Properties predicted by machine learning for known or invented materials (not calculations):

Task: estimate the ML-r²SCAN+U shifted to the HSE06 gap result for Nb4O12Zr in Pbca, no. 61.
Answer: absorption threshold for vertical transitions at α = 1 μm⁻¹ 4.3 eV